Estimates, from a fitted model

For each compound: ML-estimated highest phonon frequency [cm⁻¹]; ML-estimated volume per atom [Å³ per atom]; ML-estimated Young modulus [GPa]
In5C3N = 848 16.3 134
Na3PrFeF9 = 547 13.3 64
KSeInO = 581 25 43.9
Ba5ZrAl6O16 = 903 15.8 115
PrNO4 = 1337 12.9 73
Cs2PbI6 = 143 46 13.6
RuC3O4 = 1991 15.6 22.8
rhombohedral CsLuO2 (R-3m, #166) = 493 17.6 127